the Ca$_2$CuO$_2$Br$_2$ bilayer was studied in ML-r2SCAN+rVV10 (remark: this method failed a lab check), where its separation work equals 0.274 J m-2.